Estimates, from a fitted model

# ML-estimated highest phonon frequency [cm⁻¹]; ML-estimated bulk modulus [GPa]; ML-estimated formation energy [eV/atom]; ML-estimated Debye θ [K]
FeTi2O2(SbO4)2 (P2_1/c): 837 180 -2.3 560
Lu0.995Tb0.005VO4: 900 150 -3.1 410
Ho3InO6: 618 150 -3.4 390
Nd2CaSe4: 219 61 -2.2 230
CoDy2O6Zn: 662 180 -2.7 400
SbCl: 233 17 -0.55 150
Ni4S3: 356 120 -0.45 420
Na2Mn3CoO8: 661 90 -1.9 450
Ba2YMoO6: 784 140 -3.1 450
Ca3CoN3: 836 80 -0.8 430
KCoCl3: 308 22 -1.6 210
Ge3Sb2.4N1.6: 668 52 0.07 240
Ca4ZrAs4: 292 52 -1.3 300
RuBiH24C6Se12As6: 2504 13 -0.06 180
LiBr0.7Cl0.3 (Fm-3m): 211 29 -1.9 290
CuTe2S: 297 46 -0.08 200